Estimates, from a fitted model

# ML-estimated Poisson's ratio; ML-estimated formation enthalpy [eV/atom]; ML-estimated room-temperature thermal conductivity [W/(cm K)]; ML-estimated Debye temperature [K]
Li2H27P3N8: 0.26, -0.30, 0.0190, 346
LuO: 0.27, -3.09, 0.260, 349
Fe2RuO: 0.34, -0.55, 0.159, 343
Ca2Ce2Hf3N3: 0.25, -1.12, 0.068, 286
PbBr4: 0.31, -0.56, 0.0055, 102
Hf4ZrC4Cl: 0.21, -1.30, 0.266, 467
Ba2Ag4SnPd: 0.33, -0.41, 0.171, 175
ZnGa1.6Cd0.4: 0.33, -0.03, 0.57, 247
WCl: 0.29, -0.44, 0.095, 166
Lu0.94Y0.06VO4: 0.33, -3.15, 0.072, 412
Mg3As1.99Te0.01: 0.29, -0.76, 0.0348, 324
CaBi: 0.27, -0.88, 0.248, 170
Zr0.99Hf0.01C0.96: 0.19, -1.07, 0.347, 708
SmB2BrO4: 0.29, -2.92, 0.0294, 367
Fe4CuPHf2: 0.28, -0.46, 0.077, 371
PrMnPd4: 0.33, -0.65, 0.214, 261
LuAg3Se4: 0.37, -0.69, 0.0416, 166
HoNiP2: 0.25, -1.10, 0.163, 399
Ti3Si0.53Ge0.47C2: 0.20, -0.90, 0.313, 733
Tb2Cu2O5: 0.32, -2.52, 0.0321, 384
Nb0.1HoNiN0.9: 0.28, -1.14, 0.138, 363
Al0.8Ga0.2N: 0.24, -1.47, 0.273, 846
La2.8Ho0.2NbO7: 0.27, -3.60, 0.0096, 412
ZnTiN2: 0.33, -1.03, 0.102, 509